Calculated results with some random noise added

We ran approximate HSE06 on the Se_Si-Ge_Si associate in diamond cubic silicon and found that its pair binding energy (positive means attraction) for (Ge_Si–Se_Si)²⁺ from Ge_Si⁰ + Se_Si²⁺ is -0.12 eV.